Estimates, from a fitted model

# room-temperature ML-estimated highest phonon frequency for RbCuO5
value = '1045 cm⁻¹'